Within ML-HSE, Fr2PtSb2 [Cmcm] is found to have an estimated band gap of 1.23 eV.
Within ML-r²SCAN, ZnGa2Al9 [P4/mmm] is found to have a bulk modulus of 87 GPa.